Estimates for ideal, clean interfaces

[surrogate r2SCAN+rVV10] Fe(110)/BaSrTi2O6(100) [perovskite (110)] interface (remark: this method failed a lab check: work of separation): work of separation = 1.6 J/m²